Formula; Symmetry; Case; Theory; Result
SnSi2P4; I-42m; -; ML-r2SCAN+D4; mean lattice thermal conductivity with one isotope of each element at 300 K by the Boltzmann equation in r2SCAN 21 W/(m K)
CsBiS2; R-3m; -; ML-r2SCAN+rVV10; mean lattice thermal conductivity with one isotope of each element at 300 K by the Boltzmann equation in r2SCAN 1.4 W/(m K)
triclinic YCuSnS₃; No. 2; temperature: 300; ML-r2SCAN; mean lattice thermal conductivity with one isotope of each element at 300 K by the Boltzmann equation in r2SCAN 1.0 W/(m K)
K2RbScP2; Ibam; at 300 K; ML-r2SCAN+rVV10; isotopically pure lattice thermal conductivity 1.4 W/(m K)
monoclinic AgCd₃PS₆; No. 9; -; ML-r2SCAN; mean lattice thermal conductivity with one isotope of each element at 300 K by the Boltzmann equation in r2SCAN 0.7 W/(m K)
Tl2HfTe3; P21; at 300 K; ML-r2SCAN; isotopically pure lattice thermal conductivity 0.4 W/(m K)
rhombohedral YMg₃As₃; No. 148; temperature: 300 K; ML-r2SCAN+rVV10; isotopically pure lattice thermal conductivity 4 W/(m K)
orthorhombic NaH₂AsO₄·H₂O; No. 19; temperature: 300 K; ML-r2SCAN; isotopically pure lattice thermal conductivity 1.4 W/(m K)
orthorhombic As₂O₃(MoO₄)₂; No. 44; temperature: 300 K; ML-r2SCAN; isotopically pure lattice thermal conductivity 4 W/(m K)
orthorhombic TlCrPa₂O₈; No. 65; temperature: 300 K; ML-r2SCAN; isotopically pure lattice thermal conductivity 8 W/(m K)
trigonal HgAl₂Se₂; No. 164; temperature: 300; ML-r2SCAN+rVV10; mean lattice thermal conductivity with one isotope of each element at 300 K by the Boltzmann equation in r2SCAN 5 W/(m K)
trigonal FeAu₂CrS₄; No. 164; temperature: 300; ML-r2SCAN; mean lattice thermal conductivity with one isotope of each element at 300 K by the Boltzmann equation in r2SCAN 21 W/(m K)
K4RuO5; C2; temperature: 300; ML-r2SCAN; mean lattice thermal conductivity with one isotope of each element at 300 K by the Boltzmann equation in r2SCAN 1.0 W/(m K)
orthorhombic ScYS₃; No. 62; temperature: 300 K; ML-r2SCAN; isotopically pure lattice thermal conductivity 2.1 W/(m K)
rhombohedral SiB₄CP₄; No. 160; temperature: 300; ML-r2SCAN; mean lattice thermal conductivity with one isotope of each element at 300 K by the Boltzmann equation in r2SCAN 295 W/(m K)
orthorhombic MgMn₃Fe₂Os₂O₁₄; No. 31; temperature: 300 K; ML-r2SCAN+U; isotopically pure lattice thermal conductivity 6 W/(m K)